Estimates for ideal, clean interfaces

Formula & Theory & Remark & Result \\
\hline
ZrSi(111) (FeB type) with a Pb(001) overlayer & ML-r2SCAN+rVV10 & this method has passed no lab check, and failed one on pairs that react & work of separation (WoS) 1.38 J m⁻² \\
SiC(100) [F-43m]/CuScS2(11-20) junction & ML-r2SCAN+rVV10 & - & work of interfacial separation 2.8 J m⁻² \\
Zr5Al3C(0001)/RbYS2(0001) junction & ML-r2SCAN+rVV10 & this method failed a lab check: work of separation & work of interfacial separation 0.65 J m⁻² \\
BeO(10−10) (wurtzite type) with an Ag(111) overlayer & ML-r2SCAN+rVV10 & this method failed a lab check: a work of adhesion's change between two substrates & work of separation (WoS) 0.56 J m⁻² \\
TiRu(100)/LaZn(110) junction & ML-r2SCAN+rVV10 & - & work of interfacial separation 3.92 J m⁻² \\
MnGa(001)/CaO(100) junction & ML-r2SCAN+rVV10 & this method failed a lab check: work of separation & work of interfacial separation 1.05 J m⁻² \\
BeO(11−20) (wurtzite type) with a Pt(001) overlayer & ML-r2SCAN+rVV10 & this method failed a lab check: a work of adhesion's change between two substrates & work of separation (WoS) 0.82 J m⁻² \\
MgWO4(010)/FeS2(100) junction & ML-r2SCAN+rVV10 & - & work of interfacial separation 0.34 J m⁻² \\
SrSn(111)/Nb(111) junction & ML-r2SCAN+rVV10 & - & work of interfacial separation 2 J m⁻² \\
Cmcm ZrSi2(010) on Im-3m W(110) & ML-r2SCAN+rVV10 & - & work of interfacial separation 5.15 J m⁻² \\
PtSb(10-10)/LaSeF(10-14) junction & ML-r2SCAN+rVV10 & this method failed a lab check: work of separation & work of interfacial separation 0.64 J m⁻² \\
Th(100)/SiO2(100) [P41212] junction & ML-r2SCAN+rVV10 & this method failed a lab check: work of separation & work of interfacial separation 2.7 J m⁻² \\
P63/mmc Ti2InN(0001) on Fm-3m MgSe(100) & ML-r2SCAN+rVV10 & this method failed a lab check: work of separation & work of interfacial separation 2.01 J m⁻² \\
LaCu2(10-11)/TiRe(110) junction & ML-r2SCAN+rVV10 & - & work of interfacial separation 3.2 J m⁻² \\
CsHgF3(100)/CdCl2(0001) junction & ML-r2SCAN+rVV10 & - & work of interfacial separation 0.3 J m⁻² \\
Sr3SnO(110)/NiS(11-20) junction & ML-r2SCAN+rVV10 & - & work of interfacial separation 1.77 J m⁻² \\
ScSi(010)/NiAl(111) junction & ML-r2SCAN+rVV10 & - & work of interfacial separation 3.28 J m⁻² \\
CaAgAs(0001)/RbLaS2(0001) junction & ML-r2SCAN+rVV10 & - & work of interfacial separation 0.82 J m⁻² \\
TmTl(100)/SrCO3(101) junction & ML-r2SCAN+rVV10 & this method failed a lab check: work of separation & work of interfacial separation 1.42 J m⁻² \\
Im-3m Cs(110) on P42/mnm MgH2(110) & ML-r2SCAN+rVV10 & this method failed a lab check: work of separation & work of interfacial separation 0.51 J m⁻² \\
HoMg(110)/Rb2Te(110) junction & ML-r2SCAN+rVV10 & this method failed a lab check: work of separation & work of interfacial separation 0.54 J m⁻² \\
Pt2Si(101)/Gd3NbO7(010) junction & ML-r2SCAN+rVV10 & this method failed a lab check: work of separation & work of interfacial separation 1.1 J m⁻² \\
NbAu2(11-20)/TiGe2(111) junction & ML-r2SCAN+rVV10 & - & work of interfacial separation 2.62 J m⁻² \\
P-6m2 WC(10-10) on Pm-3m YbPd(110) & ML-r2SCAN+rVV10 & - & work of interfacial separation 2.99 J m⁻² \\